Surrogate-model predictions

{"compound": "3C-CSi", "system": "substitutional O impurity at the C site complexed with a substitutional Zn impurity at the Si site", "method": "estimated DFT-HSE06", "association energy for E_F at the CBM (positive = bound) [eV]": 2.99}
{"compound": "hexagonal BN", "system": "substitutional Ca impurity at the B site complexed with a substitutional Mg impurity at the B site", "method": "ML-predicted DFT-HSE06", "association energy for E_F at the CBM (positive = bound) [eV]": -0.39}